Properties predicted by machine learning for materials that may not exist (not first-principles results).

When Pt6RhZr in C2/m, monoclinic is calculated with ML-r2SCAN, the plasma frequency ωp is 3.73 eV.